Surrogate-model predictions

Formula & Functional & Remark & Work of separation W$_{sep}$ [J m⁻²] \\
\hline
Ca$_{3}$SiO (100) [Pnma]/ZnS (110) [F$\bar{4}$3m] & ML-predicted r²SCAN+rVV10 & - & 1.34 \\
Sb(0001) on TiO2(100) (rutile structure) & ML-predicted r²SCAN+rVV10 & this method failed a lab check: a work of adhesion's change between two substrates & 0.28 \\
C2/c Ta6S(001) on Pnnm Pd2B(110) & ML-predicted r²SCAN+rVV10 & - & 4.37 \\
Mo$_{5}$Ge$_{3}$ (101) [I4/mcm]/Ta$_{4}$AlC$_{3}$ (0001) [P6$_{3}$/mmc] & ML-predicted r²SCAN+rVV10 & - & 4.34 \\
Y$_{3}$Ge$_{5}$ (011) [Fdd2]/NbIr (100) [P4/mmm] & ML-predicted r²SCAN+rVV10 & - & 3.5 \\
YMg (100) [Pm$\bar{3}$m]/LaAsTe (001) [Pnma] & ML-predicted r²SCAN+rVV10 & this method failed a lab check: work of separation & 2.22 \\
LaYO$_{3}$ (100) [Pnma]/KDyS$_{2}$ (10$\bar{1}$4) [R$\bar{3}$m] & ML-predicted r²SCAN+rVV10 & - & 1.01 \\
Cu$_{3}$Sn (021) [Pmmn]/SrS (100) [Fm$\bar{3}$m] & ML-predicted r²SCAN+rVV10 & this method failed a lab check: work of separation & 0.88 \\